However they are worded, all statements below give machine-learned estimates of the named method's results, not calculations or measurements. Some random noise has been added.

According to ML-estimated r2SCAN, the bulk-to-interface transfer energy (dopant energy at the best interface site minus that in the semiconductor) for P on a host lattice site in the interfacial region of Mg/Si(111) (remark: an idealized interface) equals about -0.7 eV.
Based on ML-estimated r2SCAN, the energy of segregation (dopant at the optimal interface site minus dopant in the semiconductor) for an interstitial Mo atom at the buried interface of Ni3Si-covered Ge(110) (remark: an idealized interface) is estimated at -2.6 eV.
Using ML-estimated r2SCAN+rVV10, we find that the interfacial work of separation for MoO3(100) (molybdite structure) coated with Ru(0001), with C at a coverage of 2/3 ML at the boundary (remark: this method failed a lab check: a work of adhesion's change between two substrates) is 1.2 J/m².
What does ML-estimated HSE06 give for the defect-pair binding energy of hexagonal La2O3 with the Cl_O substitutional defect sitting right next to an interstitial C atom (remark: all defects neutral)? about 2.78 eV.
Entry for a monovacancy with two P substituted in its first shell in Ge with the Ag interstitial attached: ML-estimated HSE06 interstitial detachment energy (cost of moving the added interstitial far from the cluster, all species neutral) = about 3.9 eV.
In ML-estimated r2SCAN, the minimum segregation energy (interface minus semiconductor interior, at the most favourable site) associated with the Ta_i defect at the interface of Mn5Ge3 on SiGe(110) (remark: an idealized interface) is -2.8 eV.
Density functional theory with ML-estimated HSE06 puts the pair dissociation energy (energy needed to split the neutral pair into isolated neutral defects) for HfZrO4 (Pc) containing a single Be atom replacing Zr and Cr at an interstitial site as nearest neighbours at 6.32 eV.
Within the ML-estimated HSE06 approximation, the interstitial detachment energy (cost of moving the added interstitial far from the cluster, all species neutral) for Si containing the Au_i defect attached to a complex of one vacancy and four Ge on adjoining lattice sites takes the value 4.9 eV.
In the case of the first-neighbour pair formed by a single Ta atom replacing Ge and substitutional Na on the Ge site in quartz-type GeO2, the binding energy (neutral pair relative to its separate neutral parts, positive if bound) from ML-estimated HSE06 is 3.40 eV.
This section concerns the N-on-Ge substitution in the first coordination shell of the F interstitial in SiGe, ordered as zinc blende (the real alloy is random), whose binding energy (drop in energy from two distant neutral defects to one neutral pair) in ML-estimated HSE06 is 3.0 eV.
The table lists the ML-estimated r2SCAN bulk-to-interface segregation energy for the Fe_i defect at the interface of Ge(110) with an overlayer of AuCu (relaxed from COD 9004223) (remark: an idealized interface) as -2.1 eV.
The predicted work of separation (relaxed, with the impurity staying on whichever surface gives the lower energy) for an interface holding O at a dose of 4.5e14 cm^-2 between Re(0001) and monoclinic tungsten trioxide-type WO3(010) (remark: this method failed a lab check: a work of adhesion's change between two substrates), using ML-estimated r2SCAN+rVV10, is about 1.0 J/m².
Within the ML-estimated HSE06 approximation, the binding energy (drop in energy from two distant neutral defects to one neutral pair) for a single Mo interstitial adjacent to an extra Ag atom between lattice sites in GaAs takes the value 0.57 eV.
